interface of SrSnO3 with NaSbO3, coherently strained to (001)-oriented KTaO3
functional: an ML model of a dielectric-dependent hybrid + SOC
remark: this method failed a lab check
conduction-band offset (NaSbO3 minus SrSnO3): -1.69 eV

interface of SrSnO3 with KTaxNb1−xO3 (x = 0.5), coherently strained to (001)-oriented SrTiO3
functional: an ML model of a dielectric-dependent hybrid + SOC
remark: this method failed a lab check
conduction-band offset (KTa0.5Nb0.5O3 minus SrSnO3): -0.88 eV

interface of KSbO3 with BaxSr1−xTiO3 (x = 0.5), coherently strained to (001)-oriented SrTiO3
functional: an ML model of a dielectric-dependent hybrid + SOC
remark: this method failed a lab check
conduction-band offset (Ba0.5Sr0.5TiO3 minus KSbO3): 2.59 eV

interface of PbTiO3 with LaGaxY1−xO3 (x = 0.25), coherently strained to (001)-oriented YScO3
functional: an ML model of a dielectric-dependent hybrid + SOC
remark: this method failed a lab check
conduction-band offset (LaGa0.25Y0.75O3 minus PbTiO3): 3.07 eV